formula, space group, method, estimated band-gap energy [eV]
V2Fe4CuRe4Ni, "F-43m, no. 216", ML-HSE06, 0.00
Ca2IClF2, "P4mm, no. 99", ML-HSE06, 5.44
BeIn2Po4, "I-4, no. 82", ML-HSE06, 0.82
BeCdGe2As4, "I-42m, no. 121", ML-GW (G0W0@r²SCAN), 0.31